CsLiPa3Cl14 [P1] by ML-r2SCAN+rVV10 and r2SCAN -> maximum longitudinal piezoelectric voltage coefficient 155 mV m/N
Bi₄Te₃S₃ [R3m] by ML-r2SCAN+rVV10 and r2SCAN -> maximum longitudinal piezoelectric voltage coefficient 65 mV m/N
Cd₂TeS [R3m] by ML-r2SCAN+rVV10 and r2SCAN -> maximum longitudinal piezoelectric voltage coefficient 60 mV m/N
Sr₆Ta₂O₁₁ [P1] by ML-r²SCAN -> maximum longitudinal piezoelectric voltage coefficient 14 mV m/N
SrZnSnF₆ [Amm2] by ML-r2SCAN+U and HSE06 -> maximum longitudinal piezoelectric voltage coefficient 149 mV m/N
MnCu₂GeTe₂SeS [R3m] by ML-r²SCAN -> maximum longitudinal piezoelectric voltage coefficient 25 mV m/N
NaIn₆AgAs₄S₄ [P4̄m2] by ML-r2SCAN+rVV10 and r2SCAN -> maximum longitudinal piezoelectric voltage coefficient 41 mV m/N
AgIn3P2Se2 [P-4m2] by ML-r2SCAN+rVV10 and r2SCAN -> maximum longitudinal piezoelectric voltage coefficient 33 mV m/N
BaCaMnAlO₅ [C2] by ML-r2SCAN+U and HSE06 -> maximum longitudinal piezoelectric voltage coefficient 46 mV m/N
Ti₂Co₂InSb [I4̄2d] by ML-r²SCAN -> maximum longitudinal piezoelectric voltage coefficient 43 mV m/N
Y3BiSe6 [Cmc21] by ML-r2SCAN+rVV10 and r2SCAN -> maximum longitudinal piezoelectric voltage coefficient 34 mV m/N
Cs₃B₆H₁₂S₄Br [P6₃mc] by ML-r²SCAN -> maximum longitudinal piezoelectric voltage coefficient 116 mV m/N